Crystal & Space group & System & Method & Result \\
\hline
Ce(111)/corundum-structured In2O3(0001) interface & - & - & ML-r²SCAN+rVV10 with HSE06 band edges & n-type barrier height -0.7 eV \\
orthorhombic La6Y10ZrGePt12 & #65 & - & ML-DFT-r2SCAN & bulk modulus K 84 GPa \\
monoclinic BaSr3Zr4Se12 & #6 & - & ML-r²SCAN+rVV10 & electron effective mass 0.5 m_0 \\
tetragonal Sr3SnBa4O12 & #87 & - & ML-r²SCAN+U & shear elastic modulus 43 GPa \\
rhombohedral Be3Ge2O7 & #155 & temperature: 300 & ML-DFT-r2SCAN & isotropic average of the lattice thermal conductivity tensor at room temperature without isotopic disorder (phonon Boltzmann equation, r2SCAN meta-GGA) 13 W m⁻¹ K⁻¹ \\
monoclinic Mn3Co2Ni3Bi6Ru2 & #12 & - & ML-DFT-HSE06 & estimated band-gap energy 0.0 eV \\
Ho/α-Ga2O3(0001) Schottky junction & - & - & ML-DFT-r2SCAN & interface energy E_int -7.1 J/m^2 \\
ZnGaSbSe & R3m & - & ML-r²SCAN+rVV10 & isotropic average of the lattice thermal conductivity tensor at room temperature without isotopic disorder (phonon Boltzmann equation, r2SCAN meta-GGA) 12 W m⁻¹ K⁻¹ \\